Formula & Symmetry & Functional & Remark & Predicted bandgap energy [eV] \\
\hline
rhombohedral Er1 O6 Rh1 Sr3 & R-3c, rhombohedral & ML-HSE06 hybrid DFT & 4f levels left out & 4.1 \\
monoclinic Mn2 O10 Pt2 Te1 & P2$_1$/c, monoclinic & ML-HSE06 hybrid DFT & - & 1.6 \\
orthorhombic Cu3 La4 Mn2 O4 S4 & Ibam, orthorhombic & ML-HSE06 hybrid DFT & - & 2.1 \\
monoclinic Cr7 Fe4 N32 Y21 & P2/m, monoclinic & ML-HSE06 hybrid DFT & - & 0.1 \\
rhombohedral Ba3 F6 O6 Sb4 & R3m, rhombohedral & ML-HSE06 hybrid DFT & - & 4.2 \\
La4ScGa3N8 & I-43m & an ML model of an optimally tuned hybrid with spin-orbit coupling & - & 2.8 \\
trigonal Cu1 K1 Te2 Zn2 & P3m1, trigonal & ML-HSE06 hybrid DFT & - & 1.5 \\
orthorhombic Ga1 La1 O1 S2 & Pca2$_1$, orthorhombic & ML-DD-r2SCANH with spin-orbit coupling & - & 3.9 \\
triclinic O20 Sr5 Ta6 & P-1, triclinic & ML-HSE06 hybrid DFT & - & 4.4 \\
tetragonal Co3 Mg1 Sb3 V2 & I-4, tetragonal & ML-HSE06 hybrid DFT & - & 1.3 \\
tetragonal F6 Na2 Nb1 & P4$_2$/mnm, tetragonal & ML-HSE06 hybrid DFT & - & 2.5 \\
Y9Mg2In3Au & Cmcm & ML-HSE06 hybrid DFT & - & 0.0 \\